- PbY4Ti4O15 (P-3c1): ML-r2SCAN meta-GGA static εr 86
- FrTaB2O6 (Pmn2_1, orthorhombic): ML-r2SCAN+U, with HSE06's ε∞ static εr 15
- ScNbO3 (R3m): ML-r2SCAN meta-GGA static εr 16
- Na2CuMnF8 (Cmmm, orthorhombic): ML-r2SCAN+U and HSE06 static εr 5.6
- SrCa2MoN4 (Pbca, orthorhombic): ML-r2SCAN meta-GGA static εr 14
- AlTaWO7 (Pna2_1, orthorhombic): ML-r2SCAN meta-GGA static εr 31
- CeP2O6F2 (P-3m1): ML-PBEsol+U static εr 10
- calcium selenite (P2_1/c, monoclinic): ML-r2SCAN+U and HSE06 static εr 8
- Mg6ZrO8 (Fm-3m): ML-r2SCAN meta-GGA static εr 12
- Sb2SiSe7 (P-1, triclinic): ML-r2SCAN and r2SCAN+rVV10 static εr 15
- SnGeMoO6 (P4_2nm, tetragonal): ML-r2SCAN and HSE06 static εr 17
- lithium selenide (Fm-3m, cubic): ML-r2SCAN meta-GGA static εr 7
- AgSbMoO6 (P-31c, trigonal): ML-r2SCAN meta-GGA static εr 22
- TbVO3 (Pnma): ML-r2SCAN meta-GGA static εr 18
- CaZnO2 (Pna2_1, orthorhombic): ML-r2SCAN meta-GGA static εr 9
- BaSrMnS3 (Pnma): ML-r2SCAN+rVV10 and HSE06 static εr 11